{"formula": "CrSbBr6", "sg": "C2", "xc": "ML-r2SCAN+U+rVV10", "effective mass of holes [m₀]": 2.3}
{"formula": "Ca3LaBi3", "sg": "P213, No. 198", "xc": "ML-r2SCAN+rVV10", "effective mass of holes [m₀]": 0.31}
{"formula": "Al2GeS", "sg": "I-42d", "xc": "ML-r2SCAN", "effective mass of holes [m₀]": 0.8}
{"formula": "TiOSe", "sg": "Pnma, No. 62", "xc": "ML-r2SCAN+rVV10", "effective mass of holes [m₀]": 0.5}
{"formula": "CoCrGe2O6", "sg": "C2/c, No. 15", "xc": "ML-r2SCAN+U", "effective mass of holes [m₀]": 9}
{"formula": "CsLaCdS3", "sg": "Cmcm, No. 63", "xc": "ML-r2SCAN+rVV10", "effective mass of holes [m₀]": 1.9}
{"formula": "BaLu2InClO9", "sg": "Pmma", "xc": "ML-r2SCAN", "effective mass of holes [m₀]": 2.9}
{"formula": "Ba2CaV2O8", "sg": "R-3m", "xc": "ML-r2SCAN", "effective mass of holes [m₀]": 3.1}
{"formula": "CrGa2H8C8O3", "sg": "Cc, No. 9", "xc": "ML-r2SCAN+rVV10", "effective mass of holes [m₀]": 25}
{"formula": "SnTi3(PO4)6", "sg": "P1, No. 1", "xc": "ML-r2SCAN+U", "effective mass of holes [m₀]": 12}
{"formula": "Li3Zn4NbS8", "sg": "P2, No. 3", "xc": "ML-HSE06 with spin-orbit coupling where it matters, averaged at 300 K, over all directions", "average effective mass of holes with the HSE06 hybrid functional [m₀]": 1.2}
{"formula": "AgHgPuO5", "sg": "C2/c, No. 15", "xc": "ML-r2SCAN", "effective mass of holes [m₀]": 4}
{"formula": "Mg2H9AgP2O2", "sg": "P21/c", "xc": "ML-r2SCAN+rVV10", "effective mass of holes [m₀]": 2.1}
{"formula": "Gd6In3CuSb2S17", "sg": "Cmc21, No. 36", "xc": "ML-r2SCAN", "effective mass of holes [m₀]": 2.7}
{"formula": "(NH4)2Cu(PO3F)2·2H2O", "sg": "C2/m", "xc": "ML-r2SCAN+rVV10", "effective mass of holes [m₀]": 18}
{"formula": "KAgHfS3", "sg": "P21/m, No. 11", "xc": "ML-r2SCAN", "effective mass of holes [m₀]": 1.0}
{"formula": "Eu2SF2", "sg": "P-3m1, No. 164", "xc": "ML-r2SCAN", "effective mass of holes [m₀]": 21}
{"formula": "Mn2ZrO6", "sg": "P4bm, No. 100", "xc": "ML-r2SCAN", "effective mass of holes [m₀]": 2.3}
{"formula": "Rb3Sc2Tl3S3O3", "sg": "C2", "xc": "ML-r2SCAN+rVV10", "effective mass of holes [m₀]": 1.4}
{"formula": "NaYSi2O6", "sg": "P21, No. 4", "xc": "ML-r2SCAN", "effective mass of holes [m₀]": 7}
{"formula": "CaZnPF", "sg": "P4/nmm, No. 129", "xc": "ML-r2SCAN", "effective mass of holes [m₀]": 0.6}
{"formula": "Zr4H14N2O10Te2V2", "sg": "C2, No. 5", "xc": "ML-r2SCAN+U+rVV10", "effective mass of holes [m₀]": 13}
{"formula": "BiGaO3", "sg": "P63/mmc, No. 194", "xc": "ML-r2SCAN", "effective mass of holes [m₀]": 1.3}
{"formula": "HgCdSe2", "sg": "P-4m2", "xc": "ML-r2SCAN+rVV10", "effective mass of holes [m₀]": 0.7}